a-Te–Se (12 at.% Te and 88 at.% Se) by ML-r²SCAN (remark: a learned potential made the glass) -> static dielectric constant ε0 11.0
a-Hf-Al-O-N (cation ratio Hf:Al = 85:15, N/(N+O) = 0.13) by ML-r²SCAN (remark: a learned potential made the glass) -> static dielectric constant ε0 19.3
a-La-O-N (N/(N+O) = 0.5) by ML-r²SCAN (remark: a learned potential made the glass) -> static dielectric constant ε0 28.3
a-Ge–Se–S (40 at.% Ge, 17 at.% Se and 43 at.% S) by ML-r²SCAN (remark: a learned potential made the glass) -> static dielectric constant ε0 10.7
a-SrSiTaOx (Sr:Si:Ta = 63:22:15) by ML-r²SCAN (remark: a learned potential made the glass) -> static dielectric constant ε0 12.2
amorphous Fe56Al22Li16Nb6 oxide by ML-r²SCAN (remark: a learned potential made the glass) -> static dielectric constant ε0 13.2
a-TaLaBaOx (Ta:La:Ba = 60:22:18) by ML-r²SCAN (remark: a learned potential made the glass) -> static dielectric constant ε0 17.5
a-AlBaBiOx (Al:Ba:Bi = 69:25:6) by ML-r²SCAN (remark: a learned potential made the glass) -> static dielectric constant ε0 10.6
amorphous As57Si30Se13 by ML-r²SCAN (remark: a learned potential made the glass) -> static dielectric constant ε0 12.0
a-Sc–Si–C–N (33 at.% Sc, 21 at.% Si, 21 at.% C and 25 at.% N, ρ = 2.394 g/cm³) by ML-r²SCAN (remark: a learned potential made the glass) -> static dielectric constant ε0 15.7
a-TaGaHfOx (Ta:Ga:Hf = 56:28:16) by ML-r²SCAN (remark: a learned potential made the glass) -> static dielectric constant ε0 15.5
a-GeBaTiBiOx (Ge:Ba:Ti:Bi = 76:11:8:5) by ML-r²SCAN (remark: a learned potential made the glass) -> static dielectric constant ε0 8.8
amorphous Zn79Ti21 oxide by ML-r²SCAN (remark: a learned potential made the glass) -> static dielectric constant ε0 16.1
a-Zr–H (52 at.% Zr and 48 at.% H, ρ = 2.146 g/cm³) by ML-r²SCAN (remark: a learned potential made the glass) -> static dielectric constant ε0 16.1
a-SiWZrOx (Si:W:Zr = 49:30:21) by ML-r²SCAN (remark: a learned potential made the glass) -> static dielectric constant ε0 7.32
a-Hf-O-N (N/(N+O) = 0.47) by ML-r²SCAN (remark: a learned potential made the glass) -> static dielectric constant ε0 24.9
a-W-Hf-O-N (cation ratio W:Hf = 68:32, N/(N+O) = 0.6) by ML-r²SCAN (remark: a learned potential made the glass) -> static dielectric constant ε0 21.2
a-HfSrOx (Hf:Sr = 52:48) by ML-r²SCAN (remark: a learned potential made the glass) -> static dielectric constant ε0 15.1
a-In–Ge–Te–Se (21 at.% In, 37 at.% Ge, 18 at.% Te and 24 at.% Se) by ML-r²SCAN (remark: a learned potential made the glass) -> static dielectric constant ε0 28.4
a-ZrTaNbOx (Zr:Ta:Nb = 42:39:19) by ML-r²SCAN (remark: a learned potential made the glass) -> static dielectric constant ε0 21.2
a-GaSrSiOx (Ga:Sr:Si = 41:38:21) by ML-r²SCAN (remark: a learned potential made the glass) -> static dielectric constant ε0 10.4
a-SiHfNaGeOx (Si:Hf:Na:Ge = 32:25:23:20) by ML-r²SCAN (remark: a learned potential made the glass) -> static dielectric constant ε0 8.2
a-As–Sb–Se–S (10 at.% As, 20 at.% Sb, 6 at.% Se and 64 at.% S) by ML-r²SCAN (remark: a learned potential made the glass) -> static dielectric constant ε0 13.5
amorphous gallium zinc indium oxide (Ga0.54Zn0.28In0.18O1.36) by ML-r²SCAN (remark: a learned potential made the glass) -> static dielectric constant ε0 12.7